Values estimated by a neural network for known or invented materials (not simulated directly)

ML-r2SCAN+rVV10 predicts that ZnTi$_2$MgSb$_4$ [C2, no. 5] has an estimated SOC-corrected band gap of 0.02 eV.
ML-r2SCANh gives Ga$_7$BO$_{12}$ [P$\bar{1}$, no. 2] an estimated SOC-corrected band gap of 4.33 eV.
ML-DFT-HSE06 gives CrLiP$_2$S$_7$ [C2, no. 5] an estimated SOC-corrected band gap of 3.02 eV.
ML-DFT-HSE06 gives Ba$_2$Ge [I4/mmm, no. 139] an estimated SOC-corrected band gap of 0.02 eV.
ML-DFT-r2SCAN gives Y$_7$SiGe$_{16}$Pd$_2$ [Imm2, no. 44] an estimated SOC-corrected band gap of 0.00 eV.
ML-DFT-r2SCAN gives YRhSb [F-43m] an estimated SOC-corrected band gap of 0.00 eV.
ML-DFT-HSE06 gives C$_{14}$H$_{18}$O$_8$ [P2$_1$, no. 4] an estimated SOC-corrected band gap of 6.16 eV.
ML-DFT-HSE06 gives Al6Tl2CoTe3O21 [Pmc21] an estimated SOC-corrected band gap of 2.55 eV.
ML-DFT-r2SCAN gives In$_2$Au$_9$La [R$\bar{3}$m, no. 166] an estimated SOC-corrected band gap of 0.00 eV.
ML-DFT-HSE06 gives AuMgYO$_3$ [P2$_1$/c, no. 14] an estimated SOC-corrected band gap of 3.16 eV.
ML-DFT-HSE06 gives UCa$_2$Rb$_2$Se$_6$ [P$\bar{1}$, no. 2] an estimated SOC-corrected band gap of 1.72 eV.
ML-DFT-r2SCAN predicts that NpTe$_2$O$_6$ [P6$_3$, no. 173] has an estimated SOC-corrected band gap of 1.60 eV.
ML-DFT-r2SCAN gives Ti2SAg2AuZn2 [P-4m2] an estimated SOC-corrected band gap of 0.00 eV.
ML-DFT-HSE06 gives Li3NaSnSe4 [C2] an estimated SOC-corrected band gap of 2.70 eV.
ML-DFT-HSE06 gives In$_2$TlLiS$_4$ [R$\bar{3}$m, no. 166] an estimated SOC-corrected band gap of 1.39 eV.
ML-DFT-r2SCAN gives KRbV2As4O16 [P-1] an estimated SOC-corrected band gap of 2.33 eV.